crystal	symmetry	theory	density of states at the Fermi energy [per eV per atom]
Ce3Pt5Si	Imma	ML-r2SCAN	0.94